Values estimated by a neural network.

Crystal & Space group & Theory & Predicted energy gap [eV] \\
\hline
FeIrO3 & P-1 & ML-r²SCAN+U & 0.64 \\